Machine-learning estimates, not calculations

According to estimated r²SCAN+rVV10, P63/mmc Hf(10-10) on Pnma SrCaSi(100) (remark: this method failed a lab check: work of separation) has a work of separation of 1.7 J/m².
At the estimated r²SCAN+rVV10 level, Al (100) deposited on YGe3 (001) shows a work of separation of 1.7 J/m².